Compound; Space group; Case; Theory; Remark; Result
MgS; #186; (10-10) facet, from the bulk band edges; ML-r2SCAN meta-GGA; -; ionization energy 6.85 eV
Ga4As3P; P-43m; -; ML-r²SCAN+rVV10; without LO-TO splitting; highest zone-center phonon frequency 338 cm-1
InGaO3(0001) (P63/mmc) on CdSe(100) (F-43m); -; -; ML-r²SCAN+rVV10 with HSE06 band edges; -; valence offset (film less substrate) -2.20 eV
a-Mg-Zn-O (cation ratio Mg:Zn = 74:26); -; -; ML-r²SCAN+rVV10; a learned potential made the glass; density 3.61 g/cm³
RhAu2; #164; (10-12) facet; ML-RPBE; -; adsorption energy of H by RPBE -0.11 eV
Nb5GeN4; Immm; (112) surface; ML-r2SCAN meta-GGA; -; work function 3.70 eV
TlSnF3; #161; -; ML-r²SCAN+rVV10; -; mean electron effective mass 0.92 m_e
AlGa4Fe24Sn3; #187; (11-22) facet; ML-r2SCAN meta-GGA; -; work function 4.30 eV
CsCaMgS3O11; #2; -; ML-r2SCAN meta-GGA; -; formation energy -2.09 eV/atom
Ca2Sb2O2Se3; #12; -; ML-r2SCAN meta-GGA; -; hole mass 0.234 m_e
interface between Zn(0001) and SrF2(110); -; -; ML-r²SCAN+rVV10; this method failed a lab check; work of separation 0.43 J/m²
CaIn2P2(10-10) (P63/mmc) on TiCoSb(110) (F-43m); -; -; ML-r²SCAN+rVV10 with HSE06 band edges; -; valence offset (film less substrate) 0.88 eV